Values estimated by a neural network for materials that may not exist (not calculations):

Calculations on the (112) facet of ScCu$_6$Ge$_2$ (space group P4/mmm) with ML-r²SCAN yield a γ$_{surf}$ of 1.3 J/m².
With ML-PBEsol, we obtain for the (10-10) surface of Hf4InAlC2 (space group P-6m2) a γ$_{surf}$ of 2.0 J/m².
Calculations on the (110) facet of C$_3$O$_2$S$_2$F$_4$ (space group P2$_1$/c) with ML-r2SCAN+rVV10 yield a γ$_{surf}$ of 0.1 J/m².
Calculations on the (210) facet of LuAlO$_3$ (space group Pnma) with ML-r²SCAN yield a γ$_{surf}$ of 1.8 J/m².